LaCuMg [Pnma]
functional: ML-HSE06
estimated band gap: 0.0 eV

Na2AgLaBr6 [R3]
functional: ML-HSE06
estimated band gap: 4.7 eV

GdAgAsF [P4/nmm]
functional: ML-HSE06
estimated band gap: 0.7 eV

Sr3CaGa4Se6O4 [P-6m2]
functional: ML-HSE06
estimated band gap: 2.5 eV

ordered MnIBr1.75Cl0.25 [Im-3]
functional: ML-HSE06
estimated band gap: 0.0 eV

Rb3CeNp2S6 [C2/m]
functional: ML-HSE06
estimated band gap: 1.8 eV

CaSc2O4 [P21]
functional: ML-HSE06
estimated band gap: 5.2 eV

ZrTi4CrO13 [P-1]
functional: ML-HSE06
estimated band gap: 2.7 eV